Learned estimates of DFT results for known or invented materials (not calculations):

Crystal & Space group & Theory & Average electron effective mass [m₀] \\
\hline
Mn9Co4O24 & Cm & ML-r2SCAN+U & 5 \\
LiCd2CrF8 & Cmmm, No. 65 & ML-r²SCAN & 1.4 \\
NaAu2AcF8 & I422, No. 97 & ML-r²SCAN & 12 \\
C16H24NiN6O12 & P-1, No. 2 & ML-r2SCAN+rVV10 & 9 \\